| compound | space group | case | method | remark | result |
|---|---|---|---|---|---|
| non-crystalline Si₀.₃₁Sb₀.₁₇Te₀.₄₃Se₀.₀₉ | - | - | ML-r2SCAN+D3 | a learned potential made the glass | E_form 0.0 eV per atom |
| (111)-oriented CsH₃GeO₄ surface | P1̄, triclinic | from the bulk band edges | ML-HSE06 hybrid DFT | - | VBM depth below vacuum 7.2 eV |
| (110)-oriented GdP₁₂ surface | Fm3̄m, cubic | - | ML-r2SCAN meta-GGA | - | E_surf 0.5 J m-2 |
| Ge₂TeSe | R3m, rhombohedral | O_{Se} defect | ML-HSE06 hybrid DFT | further charges may be stable | (0/−) level relative to the valence band maximum 0.3 eV |